# Output of a DFT surrogate for real and hypothetical materials

We ran ML-r²SCAN with HSE06 band edges on an interstitial hydrogen atom in Hf3Ni4Bi4 [I-42m, No. 121] (under the most favorable growth conditions for the defect) (remark: further charges may be stable) and found that its formation energy with the Fermi level at midgap is 1.13 eV.

We ran ML-r²SCAN with HSE06 band edges on V on Al's site in Al4C3 [R-3m] (in the growth that favours it most) (remark: further charges may be stable) and found that its formation energy with the Fermi level at midgap is 1.77 eV.

We ran ML-r²SCAN with HSE06 band edges on Er on Y's site in Y4Al2O9 [P21/c] (in the growth that favours it most) (remark: further charges may be stable) and found that its formation energy with the Fermi level at midgap is 0.10 eV.

We ran an ML model of the study of a defect (r²SCAN+rVV10, against HSE06's band edges) on an interstitial silver atom in Bi4SiS7 [P-3m1, No. 164] (remark: further charges may be stable) and found that its defect formation energy (DFE) with E_F at the center of the band gap, under defect-favoring growth conditions is -0.24 eV.